ML estimates for real and hypothetical materials

ML-r²SCAN+rVV10 gives the cubic Rb<sub>2</sub>Te(110)/cubic AlAs(100) interface, coincidence cell 2 (remark: this method failed a lab check) a work of separation of 0.61 J/m².
ML-r²SCAN gives AlSi<sub>3</sub>W<sub>2</sub> (space group P4mm, No. 99) a plasma frequency of 3.73 eV.
ML-r²SCAN+rVV10 predicts that Cd<sub>2</sub>Se<sub>3</sub>Zn (space group Imm2, No. 44) (remark: without LO-TO splitting) has a top optical phonon of 213 cm⁻¹.
ML-PBE0 gives Ir<sub>2</sub>O<sub>12</sub>Ti<sub>5</sub> (space group C2/m, No. 12) an estimated band gap of 2.34 eV.